Estimated by a model fitted to DFT

surrogate HSE06 hybrid DFT predicts that a Nb–In defect pair (Nb_Hf–In_Hf) in monoclinic HfO2 (P21/c) has a binding energy (positive if they attract) (Fermi level at the host's own trapped hole's level) of -0.12 eV.

estimated HSE06 hybrid DFT predicts that C on Al's site next to Cd on Al's site in theta-Al2O3 (C2/m) has a binding energy (positive if they attract) (Fermi level at the valence band's top) of 0.37 eV.

ML-estimated HSE06 hybrid DFT gives a Si–Ge defect pair (Si_i–Ge_Si) in 4H-SiC a binding energy (positive if they attract) (between neutral defects) of -0.11 eV.